Machine-learning estimates, not calculations

h-BN [P63/mmc], Al on B's site next to interstitial Na
functional: estimated HSE06
remark: shallow levels aren't counted
transition level above valence band (+1/-1): 3.85 eV

monoclinic HfO2 [P21/c], In at a Hf site next to Re replacing a Hf atom
functional: surrogate HSE06
remark: shallow levels aren't counted
transition level above valence band (0/-1): 3.95 eV